Surrogate-model predictions for known or invented materials (not simulated directly).

When the (116) Fe2Co2Pd surface in I4/mmm, #139 is calculated with ML-r2SCAN, the work function is 4.52 eV. When amorphous 40.4La2O3-52.9SiO2-6.6Nb2O5 (mol%) is calculated with ML-r2SCAN (remark: a learned potential made the glass), the static dielectric constant is 16.8. When a dilute Os solute in Pt in Fm-3m is calculated with ML-r2SCAN, the heat of solution from its element is 0.24 eV. When Sc3Ni2Al in Fd-3m, #227 is calculated with ML-r2SCAN, the resistivity at 300 K is 118 μΩ cm.